Estimates, from a fitted model

For each compound: ML-estimated Vickers hardness [gigapascals]; ML-estimated modulus of compression [GPa]
PbS0.96Se0.04 0.64, 53
B4 Ru1 Y1 21.2, 220
As1 Ba2 O6 Sc1 10.3, 160
Ti₃.₂₃Ge₀.₇₇ 7.4, 120
Cu1 K1 O3 Tb1 5.9, 100
Gd2Si 3.37, 58
Al5 O12 Sm3 15.3, 180
Cu1 Er1 Li3 Sr1 0.87, 24
B4ErTa 20.2, 240
C1 Cu1 La1 Se3 2.25, 41
Cr2 Er1 Ge2 4.40, 100
Na₀.₈K₀.₂F 0.61, 43
Ag1 Ca1 S6 Tm2 Y1 3.27, 69
Sr₀.₆₉₄Tb₀.₃₀₆Fe₀.₄₅Pd₀.₅₅As₂ 4.37, 75
Dy1 Na3 Sb2 [P3̄m1, trigonal] 1.87, 33